ML estimates for real and hypothetical materials

Within ML-r2SCAN+rVV10, Ba5In3 (space group P6_3/mcm, #193) is found to have a crystallographic density D_x of 4.81 g/cm3.
Within ML-r2SCAN+rVV10, LuTh10Ge8Mo2O (space group P4/mbm, #127) is found to have a crystallographic density D_x of 10.4 g/cm3.
La5Hf12Nb3N20 (space group Ima2, #46) was studied in ML-DFT (PBEsol), where its crystallographic density D_x equals 11.0 g/cm3.
Hf3Cd4B4 (space group P-3m1, #164) was studied in ML-r2SCAN meta-GGA, where its crystallographic density D_x equals 10.3 g/cm3.
Sc8Ag10Sn2P4Se15 (space group C2/m, #12) was studied in ML-r2SCAN meta-GGA, where its crystallographic density D_x equals 5.74 g/cm3.
Within ML-r2SCAN meta-GGA, La2Zn2P (space group Cmmm, #65) is found to have a crystallographic density D_x of 5.94 g/cm3.
Ba3Pd7Pt2 (space group R-3m, #166) was studied in ML-r2SCAN meta-GGA, where its crystallographic density D_x equals 10.5 g/cm3.
SrZrTe3 (space group Pnma, #62) was studied in ML-vdW-DF3-opt2, where its crystallographic density D_x equals 5.96 g/cm3.
Within ML-r2SCAN meta-GGA, KTaO4 (space group P2_1/c, #14) is found to have a crystallographic density D_x of 5.15 g/cm3.
Within ML-r2SCAN+U, Li4Co3Ti3O7(WO6)(WO3) (space group Cm, #8) is found to have a crystallographic density D_x of 5.47 g/cm3.
Ca2La3Ga6Co3 (space group P4mm, #99) was studied in ML-r2SCAN meta-GGA, where its crystallographic density D_x equals 5.94 g/cm3.
Na2MoTe4O12 (space group C2/c, #15) was studied in ML-r2SCAN meta-GGA, where its crystallographic density D_x equals 4.94 g/cm3.